# Estimates from a network trained on simulations for known or invented materials (not first-principles results)

With ML-DD-r2SCANH with spin-orbit coupling, we obtain for Pb2SnS4 (space group Fddd) an estimated band gap of 1.91 eV.
With ML-r2SCAN+rVV10, we obtain for RuAl(110) on a SrZnO2(001) substrate (remark: this method failed a lab check) a work of separation of 1.88 J/m².